Learned estimates of DFT results

Q: What does ML-r²SCAN+rVV10 with HSE06 band edges give for a P63/mmc Os (10-11)/P4/mbm RbAlF4 (001) Schottky contact (remark: this method failed a lab check)?
A: The Schottky barrier to the conduction band is 5.58 eV.

Task: estimate the ML-PBEsol result for the Al3FeHf2(10-10) surface in P63/mmc.
Answer: E_surf 1.94 J/m2

Q: What does ML-r2SCAN give for dilute-limit Bi incorporation in fcc silver?
A: The E_sol relative to the pure solute element is 0.58 eV.

Task: estimate the ML-HSE06+SOC result for the junction between MgSe0.5625S0.4375 and In0.3125Al0.6875As0.875P0.125 on In0.25Ga0.75As(001) (remark: this method failed a lab check).
Answer: valence band step from the second layer to the first layer -1.78 eV

Task: estimate the ML-r²SCAN+U result for TaTi3FeO10 in C2/m.
Answer: me* 4.8 m_0

Task: estimate the ML-r2SCAN result for MnSi3 in Pm-3m.
Answer: shear modulus of elasticity 103 GPa

Task: estimate the ML-r²SCAN with HSE06 band edges result for ZnO (0001) contacted by Zr3In (remark: this method failed a lab check).
Answer: Schottky barrier to the conduction band -0.35 eV

Q: What does ML-r²SCAN+rVV10 give for amorphous In31Sb25Te44 (remark: a learned potential made the glass)?
A: The modulus of elasticity in tension is 28.6 GPa.